Within an ML model of the study of adsorption in HSE06 (starting from r2SCAN's structures), MgSr2Ba3(511) (Cmmm, orthorhombic) is found to have an Ead of H using HSE06 of -0.73 eV.